{"formula": "Fe2NiO6", "sg": "C2/m, no. 12", "xc": "ML-r2SCAN+U+rVV10 shifted to the HSE06 gap", "birefringence Δn at 589 nm": 0.98}
{"formula": "CaPtZn", "sg": "P4/nmm", "xc": "ML-r²SCAN", "electronic density of states at the Fermi level N(EF) [per eV per atom]": 0.284}
{"formula": "Ta8Ga", "sg": "Immm, no. 71", "xc": "ML-r²SCAN", "C12 [GPa]": 159}
{"formula": "Ca2BiVO6", "sg": "C2/m", "xc": "ML-r2SCAN+U", "slope of ln(magnetic moment) vs. ln(volume)": 0.17}